La31TiN32 (space group Pm-3m, No. 221) / ML-DFT (PBEsol) / bulk modulus 130 GPa
RbScO2 (space group I-4, No. 82), (110) surface plane / ML-r2SCAN meta-GGA / ionization potential 3.8 eV